Surrogate-model predictions

Formula & Functional & Remark & Work of separation [J/m^2] \\
\hline
SrMg(111) (Pm3̄m) grown on dinickel germanide (001) (Pnma) & ML-predicted r²SCAN+rVV10 & - & 2.86 \\
Ba₂OTe(001) (P4/nmm) grown on potassium chloride (100) (Fm3̄m) & ML-predicted r²SCAN+rVV10 & - & 0.22 \\
zirconium dihydride (101) (I4/mmm) grown on cobalt aluminide (110) (Pm3̄m) & ML-predicted r²SCAN+rVV10 & - & 2.71 \\
Fd-3m LaMg2(100) on I-42d MgSiAs2(101) & ML-predicted r²SCAN+rVV10 & this method failed a lab check: work of separation & 1.87 \\
diplatinum silicide (101) (I4/mmm) grown on vanadium diboride (101̄1) (P6/mmm) & ML-predicted r²SCAN+rVV10 & - & 2.41 \\
P4/nmm LaOF(101) on P42/nmc HfO2(101) & ML-predicted r²SCAN+rVV10 & - & 1.26 \\
Pm-3m TmIn3(110) on Pnma SrTa2O6(100) & ML-predicted r²SCAN+rVV10 & this method failed a lab check: work of separation & 1.22 \\
P63/mmc Ti(10-11) on Cmcm NbB(111) & ML-predicted r²SCAN+rVV10 & - & 4.82 \\
tungsten(110) (Im3̄m) grown on gold(110) (Fm3̄m) & ML-predicted r²SCAN+rVV10 & - & 3.41 \\
RbTmS₂(101̄1) (R3̄m) grown on Li₂AgSb(110) (F4̄3m) & ML-predicted r²SCAN+rVV10 & - & 0.7 \\
magnesium indium sulfide (100) (Fd3̄m) grown on copper(I) bromide (100) (F4̄3m) & ML-predicted r²SCAN+rVV10 & - & 1.18 \\
copper indium telluride (110) (I4̄2d) grown on ScNiBi(110) (F4̄3m) & ML-predicted r²SCAN+rVV10 & - & 1.68 \\
lead(001)/zinc tungstate (010) (wolframite structure) stack & ML-predicted r²SCAN+rVV10 & this method failed a lab check: a work of adhesion's change between two substrates & 0.43 \\
Fm-3m TaN(100) on Cmcm V2B3(111) & ML-predicted r²SCAN+rVV10 & - & 2.87 \\
calcium magnesium nitride (0001) (P3̄m1) grown on sodium antimonide (0001) (P6₃/mmc) & ML-predicted r²SCAN+rVV10 & - & 0.44 \\
I4/mcm Ta2B(101) on Fd-3m LaPt2(110) & ML-predicted r²SCAN+rVV10 & - & 4.47 \\